Learned estimates of DFT results for possibly hypothetical materials (not simulated directly).

| compound | functional | valence offset (film less substrate) [eV] |
|---|---|---|
| Ar(100)/MgSe$_2$(100) heterostructure | ML-r2SCAN+rVV10 with HSE06 band edges | -5.4 |